Estimated by a model fitted to DFT

tetragonal BaWO₄(112)/tetragonal ZnF₂(100) interface by surrogate r2SCAN+rVV10 → work of separation per unit area 0.86 J/m²
cubic TiIr₃(111)/cubic ScAs(100) interface by surrogate r2SCAN+rVV10 → work of separation per unit area 2.79 J/m²
R-3c AlF3(01-12) on Pnma Ca2Sn(100) by surrogate r2SCAN+rVV10 → work of separation per unit area 0.76 J/m²
Fm-3m Al(111) on I4/mmm Pa(110) by surrogate r2SCAN+rVV10 → work of separation per unit area 2.66 J/m²
Im-3m W(110) on Pbam Ru5Si3(100) by surrogate r2SCAN+rVV10 → work of separation per unit area 5.43 J/m²
hexagonal InGaO₃(0001)/InSe(0001) [P6₃/mmc] interface by surrogate r2SCAN+rVV10 → work of separation per unit area 0.26 J/m²
fcc Cu(100)/cubic TiRu(110) interface by surrogate r2SCAN+rVV10 → work of separation per unit area 4.17 J/m²
cubic FeRh(110)/rhombohedral CuAlO₂(01-12) interface by surrogate r2SCAN+rVV10 (remark: this method failed a lab check: work of separation) → work of separation per unit area 1.49 J/m²
Fm-3m Ca(100) on Aem2 Bi2TeO5(100) by surrogate r2SCAN+rVV10 (remark: this method failed a lab check: work of separation) → work of separation per unit area 1.63 J/m²
rhombohedral PdCoO₂(01-15)/rhombohedral ZnPtF₆(01-12) interface by surrogate r2SCAN+rVV10 (remark: this method failed a lab check: work of separation) → work of separation per unit area 1.25 J/m²
Pnnm FeAs2(010) on Immm CsS(010) by surrogate r2SCAN+rVV10 → work of separation per unit area 0.5 J/m²
NaTl-type LiGa(110)/cubic CoSi₂(110) interface by surrogate r2SCAN+rVV10 → work of separation per unit area 2.16 J/m²
cubic HfRu(100)/orthorhombic Cu₂SnTe₃(010) interface by surrogate r2SCAN+rVV10 → work of separation per unit area 2.68 J/m²
MAX-phase Ti₂GaN(0001)/cubic LaNi₂(110) interface by surrogate r2SCAN+rVV10 → work of separation per unit area 3.93 J/m²
cubic Mo₃Ge(100)/cubic RuGe(100) interface by surrogate r2SCAN+rVV10 (remark: this method failed a lab check: work of separation) → work of separation per unit area 4.63 J/m²
Fd-3m HfMo2(100) on Pbca ZnAs(100) by surrogate r2SCAN+rVV10 (remark: this method failed a lab check: work of separation) → work of separation per unit area 3.54 J/m²
antifluorite Rh₂P(100)/hexagonal TaB₂(0001) interface by surrogate r2SCAN+rVV10 → work of separation per unit area 6.09 J/m²
D022 NbGa₃(001)/tetragonal W₂B(001) interface by surrogate r2SCAN+rVV10 → work of separation per unit area 5.67 J/m²
CsCl-type PrCd(100)/orthorhombic SrHfO₃(010) interface by surrogate r2SCAN+rVV10 (remark: this method failed a lab check: work of separation) → work of separation per unit area 1.53 J/m²
Pm-3n V3Ge(100) on I4/mmm TiAl3(101) by surrogate r2SCAN+rVV10 → work of separation per unit area 3.84 J/m²
tetragonal BaO₂(001)/rhombohedral La₄Ti₃O₁₂(10-14) interface by surrogate r2SCAN+rVV10 → work of separation per unit area 0.75 J/m²
P63/mmc Hf2S(0001) on Cmcm ScGe(111) by surrogate r2SCAN+rVV10 → work of separation per unit area 2.86 J/m²
tetragonal Ti₂N(110)/tetragonal TiAlN₂(001) [rock salt (100)] interface by surrogate r2SCAN+rVV10 → work of separation per unit area 3.61 J/m²
monoclinic HfO₂(111)/tetragonal SrS₂(001) interface by surrogate r2SCAN+rVV10 → work of separation per unit area 0.82 J/m²
P6/mmm MgB2(10-10) on Fm-3m NaCl(100) by surrogate r2SCAN+rVV10 (remark: this method failed a lab check: work of separation) → work of separation per unit area 0.56 J/m²
orthorhombic Si₂N₂O(110)/orthorhombic BeSiN₂(010) interface by surrogate r2SCAN+rVV10 → work of separation per unit area 4.45 J/m²
P2/c ZnWO4(110) on I4/mmm Ba2ZnN2(110) by surrogate r2SCAN+rVV10 → work of separation per unit area 1.71 J/m²
rhombohedral MoB₂(10-11)/hexagonal Tc(10-10) interface by surrogate r2SCAN+rVV10 → work of separation per unit area 5.11 J/m²
hexagonal WC(10-10)/orthorhombic Zn₂SnO₄(010) [spinel (110)] interface by surrogate r2SCAN+rVV10 (remark: this method failed a lab check: work of separation) → work of separation per unit area 2.29 J/m²
tetragonal Mo₅Si₃(110)/cubic LaCd(110) interface by surrogate r2SCAN+rVV10 → work of separation per unit area 2.61 J/m²
TiAl(101) on TaN-ended Ta2N(10−11) (ε-Fe2N structure) by surrogate r2SCAN+rVV10 (remark: this method has passed no lab check, and failed one on pairs that react) → interface separation energy 3.1 J/m²
R-3m As(0001) on R-3 YI3(0001) by surrogate r2SCAN+rVV10 (remark: this method failed a lab check: work of separation) → work of separation per unit area 0.22 J/m²